Machine-learning estimates, not calculations

B3 AlAs, S on As's site next to a vacancy of As; ML-HSE06 (remark: shallow levels aren't counted); ε(0/-1) measured down from the conduction band edge: 0.01 eV
quartz-type GeO2, C at a site normally held by O as a nearest neighbour of N at a site normally held by O; ML-predicted HSE06 (remark: shallow levels aren't counted); transition level below conduction band (+3/+2): 4.61 eV